Estimated by a model fitted to DFT

formula  functional  remark  work of separation [J/m2]
α-V3S(100)/cubic BP(110)  surrogate r²SCAN+rVV10  this method failed a lab check: work of separation  3.1
Re(0001)/WC-terminated W2C(110)  surrogate r²SCAN+rVV10  this method has passed no lab check, and failed one on pairs that react  5